# A fitted model's guesses for real and hypothetical materials (not calculations)

| crystal | space group | case | theory | remark | result |
|---|---|---|---|---|---|
| In0.5Ga0.5As0.25P0.75/AlxGa1−xAs (x = 0.8125) heterojunction, coherently strained to (001)-oriented GaAs0.1875Sb0.8125 | - | - | ML-HSE06 + SOC | this method failed a lab check | Ec(Al0.8125Ga0.1875As) - Ec(In0.5Ga0.5As0.25P0.75) 0.35 eV |
| Sb1 Se1 Th1 V1 Zr3 | Pmmn, #59 | - | ML-DFT-r2SCAN | - | modulus of elasticity in shear 51 GPa |
| La5 Te4 V1 | I4/mmm, #139 | (001)-oriented surface | an ML model of the study of adsorption in HSE06+D4 (starting from r²SCAN's structures) | - | HSE06-D4 Ead of S -2.31 eV |
| PbSnxTi1−xO3 (x = 0.5)/PbSnO3 heterojunction, coherently strained to (001)-oriented KTa0.25Nb0.75O3 | - | - | an ML model of a dielectric-dependent hybrid + SOC | this method failed a lab check | Ec(PbSnO3) - Ec(PbSn0.5Ti0.5O3) -0.27 eV |
| amorphous Ge22Sb22Se56 (at.%) | - | - | ML-r²SCAN with HSE06's shift | a learned potential made the glass; this method failed a lab check | predicted optical band gap Eg from the Tauc plot 1.17 eV |
| GaN channel with an a-Hf0.7Ba0.3O1.7 dielectric | - | - | ML-r²SCAN with hybrid band edges | a learned potential made the glass; this method failed a lab check | electron injection barrier 1.95 eV |
| Zn0.375Cd0.625S/In0.75Ga0.25P on InP(001) | - | - | ML-HSE06 + SOC | this method failed a lab check | Ec(In0.75Ga0.25P) - Ec(Zn0.375Cd0.625S) 0.04 eV |
| F4 Pb1 | P21/c, #14 | - | ML-r²SCAN+rVV10 | - | effective mass of electrons 0.59 m_e |